{"formula": "Dy7ZrGaFe7C16", "sg": "Amm2, orthorhombic", "case": "(122) facet", "xc": "an ML model of the study of adsorption in HSE06 (starting from r²SCAN's structures)", "H adsorption energy (HSE06) [eV]": -1.02}